Machine-learning estimates, not calculations

Crystal	Space group	Case	Method	Binding energy (positive if they attract) (Fermi level at the host's own trapped hole's level) [eV]
monoclinic HfO2	P21/c	Ti_Hf-Be_i pair	ML-estimated HSE06	0.21